Predictions of a model fitted to DFT (not calculations).

| crystal | symmetry | case | functional | remark | result |
|---|---|---|---|---|---|
| KLiAl$_{2}$F$_{8}$ | P1 | - | ML-r2SCAN+U | - | Young modulus 66 GPa |
| Mg$_{4}$Nb$_{2}$O$_{9}$ | P2$_{1}$/c | V$_{Nb}$ defect, at the chemical potential limit most favorable to the defect | ML-r2SCAN with HSE06 band edges | further charges may be stable | ΔE$_{f}$(q = +2) with the Fermi energy at the VBM 3.80 eV |
| Hf6NbPt5 | Immm | - | ML-r2SCAN | - | reflectance (λ = 450 nm) 46.7 % |
| Al3Cr4BiRh4 | I4mm | - | ML-r2SCAN | - | smallest intraband plasma frequency 1.01 eV |
| In$_{2}$Bi | P6$_{3}$/mmc | - | ML-r2SCAN+rVV10 | - | reflectance (λ = 450 nm) 78.8 % |
| Pd$_{2}$AgZn$_{6}$ | C2/m | - | ML-r2SCAN | - | Im(ε) at 633 nm 13.1 |
| BaZn$_{2}$(AsO$_{4}$)$_{2}$ | P2$_{1}$/c | N$_{O}$ defect | ML-DD-RSH-CAM | further charges may be stable | (0/-) charge transition level below the CBM 2.96 eV |
| KTi3Pb2O(PO4)6 | P-31c | - | ML-r2SCAN+U | - | resistivity × MFP, worst axis 494 ×10⁻¹⁶ Ω m² |